Surrogate-model predictions

ML-r2SCAN+rVV10 gives a cubic LaZn(110)/hexagonal YB2(10-10) stack a work of separation of 3.83 J/m².

ML-r2SCAN+rVV10 gives Cmcm LaRh(010) on Pnma NiGe(101) a work of separation of 2.51 J/m².

ML-r2SCAN+rVV10 predicts that an AuCu3-type TmIn3(110)/perovskite GdScO3(100) stack (remark: this method failed a lab check: work of separation) has a work of separation of 1.48 J/m².

ML-r2SCAN+rVV10 gives P212121 Ag2GeO3(011) on P42/mnm SnO2(100) a work of separation of 1.38 J/m².

ML-r2SCAN+rVV10 gives the TaC(110)–Ir(111) interface (remark: this method has passed no lab check, and failed one on pairs that react) a work of separation of 5.15 J/m².

ML-r2SCAN+rVV10 predicts that a hexagonal Cd(0001)/hexagonal VB2(10-12) stack has a work of separation of 2.07 J/m².

ML-r2SCAN+rVV10 predicts that a fcc Pd(111)/trigonal BaMg2Bi2(0001) stack (remark: this method failed a lab check: work of separation) has a work of separation of 2.32 J/m².

ML-r2SCAN+rVV10 gives a hexagonal Ti(10-10)/B2 HoRh(100) stack a work of separation of 4.67 J/m².

ML-r2SCAN+rVV10 predicts that a cubic Ca3SnO(110)/cubic CsAu(110) stack has a work of separation of 0.74 J/m².

ML-r2SCAN+rVV10 gives an orthorhombic SrCO3(001)/hexagonal ScAl3C3(0001) stack a work of separation of 2.22 J/m².

ML-r2SCAN+rVV10 predicts that a tetragonal SrS2(112)/orthorhombic Sn2S3(001) stack has a work of separation of 0.41 J/m².

ML-r2SCAN+rVV10 gives an orthorhombic TiGe2(010)/rhombohedral InF3(0001) stack (remark: this method failed a lab check: work of separation) a work of separation of 0.82 J/m².